Surrogate-model predictions

compound & theory & remark & work of separation W$_{sep}$ [J m⁻²] \\
\hline
Cu$_{3}$Au(111) in contact with V-terminated vanadium aluminum carbide (0001) & ML-predicted r2SCAN+rVV10 & this method has passed no lab check, and failed one on pairs that react & 4.08 \\
cubic dysprosium dihydride (111) on top of orthorhombic Fe$_{3}$Al$_{2}$Si$_{4}$(001) & ML-predicted r2SCAN+rVV10 & - & 2.45 \\
I4/mmm WSi2(110) on Pm-3m SrTl(110) & ML-predicted r2SCAN+rVV10 & - & 2.07 \\
Fd-3m LaPt2(110) on Fm-3m Rb2Se(110) & ML-predicted r2SCAN+rVV10 & this method failed a lab check: work of separation & 0.94 \\
cubic SmRh(111) on top of tantalum nitride (11-20) [P-6m2] & ML-predicted r2SCAN+rVV10 & - & 3.65 \\
orthorhombic calcium chloride (110) on top of cubic gallium antimonide (110) & ML-predicted r2SCAN+rVV10 & - & 0.28 \\
cubic NbRh$_{3}$(100) on top of cubic cesium lead bromide (100) & ML-predicted r2SCAN+rVV10 & this method failed a lab check: work of separation & 1.44 \\
hexagonal strontium(0001) on top of hexagonal osmium(10-10) & ML-predicted r2SCAN+rVV10 & - & 2.79 \\
hexagonal magnesium(10-11) on top of tetragonal lanthanum copper oxyselenide (101) & ML-predicted r2SCAN+rVV10 & this method failed a lab check: work of separation & 1.05 \\
Pm-3m NbIr3(100) on P63/mcm Sc5Si3(10-10) & ML-predicted r2SCAN+rVV10 & - & 5.21 \\
cubic TiRe(100) on top of hexagonal zinc(10-10) & ML-predicted r2SCAN+rVV10 & - & 3.53 \\
tetragonal bismuth oxyfluoride (001) on top of cubic indium phosphide (100) & ML-predicted r2SCAN+rVV10 & - & 0.46 \\
orthorhombic niobium monoboride (010) on top of cubic yttrium platinum antimonide (110) & ML-predicted r2SCAN+rVV10 & this method failed a lab check: work of separation & 2.95 \\
tetragonal indium(101) on top of cubic BaMoO$_{3}$(100) & ML-predicted r2SCAN+rVV10 & - & 1.16 \\
cubic lanthanum tristannide (110) on top of cubic rhodium silicide (110) & ML-predicted r2SCAN+rVV10 & - & 2.18 \\
cubic HfMo$_{2}$(110) on top of tetragonal TaRu(101) & ML-predicted r2SCAN+rVV10 & - & 5.01 \\
Cmcm TaB(010) on P-6m2 LiPd(0001) & ML-predicted r2SCAN+rVV10 & - & 4.34 \\
cubic Nb$_{3}$Pt(110) on top of cubic ErMg(100) & ML-predicted r2SCAN+rVV10 & - & 3.71 \\
sodium(110) in contact with Ti-terminated Ti$_{2}$SC(0001) & ML-predicted r2SCAN+rVV10 & this method has passed no lab check, and failed one on pairs that react & 1.24 \\
tetragonal cadmium silicon arsenide (101) on top of orthorhombic zinc chloride (010) & ML-predicted r2SCAN+rVV10 & - & 0.5 \\
cubic yttrium dihydride (110) on top of tetragonal iridium oxide (100) & ML-predicted r2SCAN+rVV10 & - & 3.42 \\
hexagonal lanthanum(0001) on top of tetragonal indium(110) & ML-predicted r2SCAN+rVV10 & - & 2.04 \\
cubic niobium nitride (100) on top of tetragonal platinum manganese (101) & ML-predicted r2SCAN+rVV10 & - & 2.25 \\
cubic copper tantalum sulfide (100) on top of tetragonal tin monoxide (001) & ML-predicted r2SCAN+rVV10 & - & 0.73 \\